Values estimated by a neural network for materials that may not exist

Task: estimate the ML model of a dielectric-dependent hybrid with spin–orbit coupling result for La0.5Bi0.5ScO3/potassium tantalate grown on SrTiO3(001) (remark: this method failed a lab check).
Answer: hole barrier from the first layer into the second 1.22 eV